Calculated results with some random noise added

| Formula | System | Theory | Remark | Result |
|---|---|---|---|---|
| A-La2O3 | C at a La site | approximate HSE06 | a lower state of C_La(+2) may be missing; C_La can rearrange into a lower defect; the host may rearrange around C_La(+3) | +3/+2 level, VBM-referenced -0.31 eV |
| corundum (Al2O3) | Ca at an Al site next to a V_O vacancy | approximate HSE06 | - | transition level above valence band (+1/0) 4.15 eV |